Properties predicted by machine learning:

amorphous Al₀.₆₈Ge₀.₃₂O₁.₆₆ by ML-r2SCAN (remark: a learned potential made the glass) -> static dielectric constant 8.8